{"formula": "Rb2ReBr5I", "sg": "I4mm", "xc": "ML-r²SCAN+rVV10", "electron effective mass m_n* (density of states) [m₀]": 2.41}
{"formula": "Li3TlTiS4", "sg": "P-43m", "xc": "ML-r²SCAN+rVV10", "electron effective mass m_n* (density of states) [m₀]": 4.2}
{"formula": "Y4Ti3O12", "sg": "P1", "xc": "ML-r2SCAN", "electron effective mass m_n* (density of states) [m₀]": 7.6}
{"formula": "CuCoMn3O8", "sg": "R-3m", "xc": "ML-r²SCAN+U", "electron effective mass m_n* (density of states) [m₀]": 1.98}
{"formula": "Li5CrBr2Cl6", "sg": "Cmmm", "xc": "ML-r²SCAN+U+rVV10", "electron effective mass m_n* (density of states) [m₀]": 6.7}
{"formula": "NaTlS", "sg": "Pnma", "xc": "ML-r²SCAN+rVV10", "electron effective mass m_n* (density of states) [m₀]": 0.80}
{"formula": "Ca4GdO(LaO3)3", "sg": "Cm", "xc": "ML-r2SCAN", "electron effective mass m_n* (density of states) [m₀]": 2.61}
{"formula": "Ba3Ce2ThP6", "sg": "C2/m", "xc": "ML-r²SCAN+rVV10", "electron effective mass m_n* (density of states) [m₀]": 15.5}
{"formula": "Ag5BiS4", "sg": "Immm", "xc": "ML-r2SCAN", "electron effective mass m_n* (density of states) [m₀]": 0.49}
{"formula": "C9H12CuBr2O7", "sg": "P1", "xc": "ML-r²SCAN+rVV10", "electron effective mass m_n* (density of states) [m₀]": 13.7}
{"formula": "CsNaLaF5", "sg": "C2/c", "xc": "ML-r2SCAN", "electron effective mass m_n* (density of states) [m₀]": 0.82}
{"formula": "RaTi4P4S2O24", "sg": "P1", "xc": "ML-r²SCAN+U", "electron effective mass m_n* (density of states) [m₀]": 18.7}
{"formula": "CsLiPuS3", "sg": "Cmcm", "xc": "ML-r²SCAN+rVV10", "electron effective mass m_n* (density of states) [m₀]": 7.6}
{"formula": "C10H8N2", "sg": "P2_1/c", "xc": "ML-r²SCAN+rVV10", "electron effective mass m_n* (density of states) [m₀]": 5.2}
{"formula": "Zn5Te3Se2", "sg": "P-4m2", "xc": "ML-r²SCAN+rVV10", "electron effective mass m_n* (density of states) [m₀]": 0.138}
{"formula": "Gd(SO3)F", "sg": "P-1", "xc": "ML-r2SCAN", "electron effective mass m_n* (density of states) [m₀]": 30}
{"formula": "Ba2GeP2", "sg": "P21/c", "xc": "ML-r²SCAN+rVV10", "electron effective mass m_n* (density of states) [m₀]": 1.10}
{"formula": "NaZn27Se24Cl17", "sg": "P-1", "xc": "ML-r²SCAN+rVV10", "electron effective mass m_n* (density of states) [m₀]": 0.67}
{"formula": "Nb2HfS10", "sg": "Pmn21", "xc": "ML-r²SCAN+rVV10", "electron effective mass m_n* (density of states) [m₀]": 2.16}
{"formula": "ordered Na1.2Li0.8TlBr3", "sg": "Pm", "xc": "ML-r²SCAN+rVV10", "electron effective mass m_n* (density of states) [m₀]": 1.10}
{"formula": "C28H32Br2RuN8O2", "sg": "P-1", "xc": "ML-r²SCAN+rVV10", "electron effective mass m_n* (density of states) [m₀]": 9.1}
{"formula": "SrThIn4F12", "sg": "P2", "xc": "ML-r2SCAN", "electron effective mass m_n* (density of states) [m₀]": 2.7}
{"formula": "Al2AsPO8", "sg": "P-3m1", "xc": "ML-r2SCAN", "electron effective mass m_n* (density of states) [m₀]": 0.67}
{"formula": "ZnSb2F12", "sg": "P-1", "xc": "ML-r²SCAN+rVV10", "electron effective mass m_n* (density of states) [m₀]": 0.65}
{"formula": "AcGeO3Cl", "sg": "C2/m", "xc": "ML-r2SCAN", "electron effective mass m_n* (density of states) [m₀]": 0.44}
{"formula": "C13H13BrO3Cr", "sg": "P-1", "xc": "ML-r²SCAN+rVV10", "electron effective mass m_n* (density of states) [m₀]": 8.8}
{"formula": "La3In21Sb8O48", "sg": "P6_3/mmc", "xc": "ML-r2SCAN", "electron effective mass m_n* (density of states) [m₀]": 0.68}
{"formula": "BeH24C20", "sg": "Cc", "xc": "ML-r²SCAN+rVV10", "electron effective mass m_n* (density of states) [m₀]": 5.5}
{"formula": "SrCrB3O7", "sg": "Cmme", "xc": "ML-r²SCAN+U", "electron effective mass m_n* (density of states) [m₀]": 2.63}
{"formula": "CsKAsH", "sg": "P3m1", "xc": "ML-r²SCAN+rVV10", "electron effective mass m_n* (density of states) [m₀]": 0.29}
{"formula": "AsB6C", "sg": "P422", "xc": "ML-r2SCAN", "electron effective mass m_n* (density of states) [m₀]": 1.19}
{"formula": "B10O12(SO4)3", "sg": "C2", "xc": "ML-r2SCAN", "electron effective mass m_n* (density of states) [m₀]": 0.80}